formula; space group; functional; result
Hf3NiIr2ZnZr2; Amm2, orthorhombic; ML-r²SCAN; plasma frequency 3.3 eV
NiAu2Zn; P4mm; ML-r²SCAN; plasma frequency 6.5 eV
CrNi5; P-62m, hexagonal; ML-r²SCAN; plasma frequency 3.3 eV
TaMo3; Imma, orthorhombic; ML-r²SCAN; plasma frequency 6.8 eV
Ba2In5Cr3; P-4m2; ML-r²SCAN; plasma frequency 2.4 eV
InGa6; P4/nbm, tetragonal; ML-r²SCAN; plasma frequency 6.4 eV
LaAl2; P6/mmm, hexagonal; ML-r²SCAN; plasma frequency 3.7 eV
InPtBi6; R-3, rhombohedral; ML-r²SCAN+rVV10; plasma frequency 4.5 eV
CaGe2; Imma, orthorhombic; ML-r²SCAN; plasma frequency 3.8 eV
Mg4MnPd5; P6/mmm, hexagonal; ML-r²SCAN; plasma frequency 4.9 eV
CaSi2SbMo3As3; P63/mmc, hexagonal; ML-r²SCAN; plasma frequency 2.2 eV
Cu3Al4; Ia-3d, cubic; ML-r²SCAN; plasma frequency 5.9 eV
Zn2GeN2; F-43m; ML-r²SCAN; plasma frequency 2.1 eV
PuNB4; Cmmm; ML-r²SCAN; plasma frequency 1.0 eV
Rh2Ge3; P63/mmc; ML-r²SCAN; plasma frequency 5.6 eV
TiZr5N4; C2/m, monoclinic; ML-r²SCAN; plasma energy ħω_p (r2SCAN) 3.2 eV
RhSc5Mg3; P63/mcm, hexagonal; ML-r²SCAN; plasma frequency 2.3 eV
SrNpIn2Ga2Ge3; P2221, orthorhombic; ML-r²SCAN; plasma frequency 2.8 eV
ScCr2B6; Immm; ML-r²SCAN; plasma frequency 3.2 eV
MnSnPt2; I4/mmm, tetragonal; ML-r²SCAN; plasma frequency 5.6 eV
Y2Ag3Au3; P2/m, monoclinic; ML-r²SCAN+rVV10; plasma frequency 4.3 eV
MoCr2MnAl2; P4mm; ML-r²SCAN; plasma frequency 2.3 eV
Y8Cu2In; C2/m, monoclinic; ML-r²SCAN; plasma frequency 1.8 eV
Sc3Y2In3; P63/mcm, hexagonal; ML-r²SCAN; plasma frequency 1.7 eV
Sr3AgIn3Si2; P-62m, hexagonal; ML-r²SCAN; plasma frequency 2.7 eV
Y3Zn2Si4BiAs2; I41/amd; ML-r²SCAN; plasma frequency 3.5 eV
Sr2CaMg3Al3In; F222, orthorhombic; ML-r²SCAN; plasma frequency 3.2 eV
Y8SeP3S4; R-3m, rhombohedral; ML-r²SCAN; plasma frequency 4.4 eV
MgZn2Ga4Ag6; C2, monoclinic; ML-r²SCAN; plasma frequency 6.3 eV
Sr2IrAu3Ga4; P-4m2; ML-r²SCAN; plasma frequency 4.5 eV
SrCuP; P63/mmc; ML-r²SCAN; plasma frequency 0.8 eV
Ni2RhIn; I-4m2; ML-r²SCAN; plasma frequency 4.8 eV